ML estimates for real and hypothetical materials:

ML-DFT (r2SCAN) run on zirconia with a crystalline scandium metal gate (remark: a learned potential made the glass) finished: unrelaxed work of separation = 5.22 J/m²
ML-DFT (r2SCAN) run on Ca2In on ZnS(001) finished: interface energy = -2.20 J/m²
ML-DFT (r2SCAN) run on MgSiAs8O12F6 in P2/m, No. 10, (001) surface finished: ionization energy = 6.50 eV
ML-DFT (r2SCAN) run on MnSe in Fm-3m (remark: without LO-TO splitting) finished: top optical phonon = 145 cm-1
ML-r²SCAN with HSE06's shift run on amorphous Zr13As4Te83 (remark: a learned potential made the glass; this method failed a lab check) finished: estimated Tauc gap = 0.70 eV
ML-DFT (r2SCAN) run on Y3AgAu2 intermetallic in P4/mmm, No. 123, Ag and Au on each other's sites, charge: 0 finished: energy to exchange two nearby atoms = 0.02 eV
ML-DFT (r2SCAN) run on VBO4 in C2/c, (001) surface finished: ionization energy = 8.41 eV
ML-DFT (r2SCAN) run on TiAsTe in Immm, No. 71, As and Te on each other's sites, charge: 0 finished: energy to exchange two nearby atoms = 1.00 eV
ML-DFT (r2SCAN) run on Ca2HfPbO6 in Fm-3m finished: static permittivity = 39.2
ML-r²SCAN+rVV10 with HSE06 band edges run on tantalum carbide (100)/1L platinum ditelluride contact (remark: this method failed a lab check) finished: electron barrier = 0.53 eV
ML-DFT (r2SCAN) run on iron magnesium zinc germanide FeMg4Zn2Ge in P4/mmm, No. 123 finished: plasma frequency = 4.45 eV
ML-DFT (PBEsol) run on Hf7MgC4N4 in Cmcm, No. 63 finished: shear modulus = 191 GPa
ML-r²SCAN+rVV10 run on P63mc AlN(10-10) on P2/c InTaO4(010) (remark: this method failed a lab check) finished: work of separation = 2.81 J/m²
ML-DFT (r2SCAN) run on N in the Ta matrix (T = 650 K) finished: free energy of segregation to grain boundaries = -1.28 eV
ML-r²SCAN+rVV10 with HSE06 band edges run on Cs2LiInAs2 in Cmce, As vacancy (remark: further charges may be stable) finished: transition level above valence band (0/-1) = 1.29 eV
ML-hybrid DFT (HSE06) run on CsMgCrCl6 in P312 finished: estimated band gap = 4.20 eV
ML-r²SCAN+rVV10 with HSE06 band edges run on platinum (110) deposited on magnesium cyanamide (01-12) (remark: this method failed a lab check) finished: electron barrier = 3.01 eV
ML-DFT (r2SCAN) run on alumina with a PtW metal gate (remark: a learned potential made the glass) finished: unrelaxed work of separation = 1.82 J/m²
ML-DFT (r2SCAN) run on PtBiSbO6 in P-31c, No. 163 finished: shear modulus = 66 GPa
ML-DFT (r2SCAN) run on LaTaO4 in Cmc21 finished: electronic permittivity = 4.70
ML-DFT (r2SCAN) run on Y in Al at 700 K finished: free energy of segregation to grain boundaries = -0.92 eV
ML-DFT (r2SCAN) run on praseodymium nickel boride Pr2Ni5B4 in C2/m, No. 12 finished: shear modulus = 71 GPa
ML-r²SCAN+rVV10 run on nickel (100)/1L hafnium disulfide contact finished: unrelaxed work of separation = 1.76 J/m²
an ML model of a dielectric-dependent hybrid with spin–orbit coupling run on barium titanate/lanthanum gallate heterostructure on a (001) LaScO3 substrate (remark: this method failed a lab check) finished: hole barrier from the first layer into the second = 0.32 eV
ML-DFT (r2SCAN) run on NaCOF3 in P2_1/c, No. 14 finished: mean electron mass = 0.71 m_e
ML-DFT (r2SCAN) run on titanium chromium silicide Ti3Cr9Si4 in Pm, No. 6 finished: phonon-limited resistivity at 300 K = 69 μΩ cm
ML-r²SCAN+rVV10, quasi-harmonic to first order run on Ta4Mo3Au intermetallic in F-43m, No. 216 finished: mean linear thermal expansion at 300 K by r2SCAN = 5.9 10⁻⁶/K
ML-HSE06 with spin–orbit coupling run on In0.0625Al0.9375As0.6875P0.3125/Al0.3125In0.6875As heterostructure on a (001) InP substrate (remark: this method failed a lab check) finished: hole barrier from the first layer into the second = -0.30 eV
ML-r²SCAN, quasi-harmonic to first order run on Co6NbSi2Ge2 in P422, No. 89 finished: mean linear thermal expansion at 300 K by r2SCAN = 10.3 10⁻⁶/K
ML-DFT (r2SCAN) run on RhPt8IrNi4Fe2 in R3m, No. 160 finished: bulk modulus = 244 GPa
ML-DFT (r2SCAN) run on zirconia with a Nb3Hf metal gate, with 4.5 O/nm² at the interface (remark: a learned potential made the glass; this method failed a lab check) finished: effective work function = 3.78 eV
ML-r²SCAN+rVV10 with HSE06 band edges run on lanthanum hexaboride (111) deposited on rubidium iodide (100) (remark: this method failed a lab check) finished: electron barrier = 1.88 eV